Estimated by a model fitted to DFT

Q: What does ML-estimated HSE06 hybrid DFT give for a defect pair of a chlorine substitutional on sulfur and a vanadium interstitial defect in 2H-MoS$_{2}$?
A: The binding energy of the complex (positive means attraction) for neutral pair from neutral constituents is 0.61 eV.

Q: What does ML-predicted HSE06 give for a complex of Sn substituting for Y and substitutional Y on the O sublattice in bixbyite Y2O3?
A: The binding energy (positive if they attract) (Sn_Y(+1) + Y_O(+5) → Sn_Y–Y_O(+6)) is -0.46 eV.

Task: estimate the ML-estimated HSE06 result for a Co interstitial beside substitutional Ag on the Al sublattice in alpha-Al2O3 (remark: shallow levels aren't counted).
Answer: -2/-3 ionization level above the VBM 7.77 eV

Q: What does ML-predicted HSE give for substitutional Zr on the In site next to interstitial vanadium in c-In2O3?
A: The E_b for neutral pair from neutral constituents (positive if bound) is -0.32 eV.

Task: estimate the surrogate HSE06 result for a complex of an extra, interstitial Cr atom and a Cr interstitial in diamond cubic Si (remark: shallow levels aren't counted).
Answer: thermodynamic charge transition level (+1/0) from the valence band 0.99 eV

Task: estimate the surrogate HSE06 result for a Lu_Si substitution paired with a Li interstitial in α-quartz SiO2.
Answer: neutral complex dissociation energy 7.02 eV

Q: What does ML-HSE06 give for the B_Ga-C_O pair in β-Ga2O3 (remark: shallow levels aren't counted)?
A: The transition level above valence band (+4/+2) is 2.38 eV.

Task: estimate the surrogate HSE06 result for the B_Zr-Ti_Hf complex in HfZrO4 [Pc] (an ordered alloy) (remark: shallow levels aren't counted).
Answer: position of the +1/0 level above the VBM 0.84 eV